Properties predicted by machine learning for materials that may not exist (not simulated directly)

| Compound | Theory | Remark | Hole barrier from the first layer into the second [eV] |
|---|---|---|---|
| ZnCdSe (Zn content 25%)/Zn0.4375Cd0.125Mg0.4375Se interface on InP(001) | ML-HSE06 + spin-orbit coupling | this method failed a lab check | 0.36 |
| InGaAs (In content 75%)/In0.625Ga0.375As0.8125P0.1875 interface on InP(001) | ML-HSE06 + spin-orbit coupling | this method failed a lab check | 0.12 |
| ZnSe/InGaP (In content 93.75%) interface on GaSb(001) | ML-HSE06 + spin-orbit coupling | this method failed a lab check | -0.26 |
| GaAs0.75P0.25/AlAs on AlAs0.125P0.875(110) | ML-HSE06 + spin-orbit coupling | this method failed a lab check | 0.46 |